Estimated by a model fitted to DFT

At the estimated r2SCAN+rVV10 level, P4/mmm BaNb4O6(001) on R3m NiS(11-20) shows a work of separation (WoS) of 1.4 J/m2.

According to estimated r2SCAN+rVV10, cubic HoTl(110) on a cubic ScPdSb(110) substrate (remark: this method failed a lab check: work of separation) has a work of separation (WoS) of 2.1 J/m2.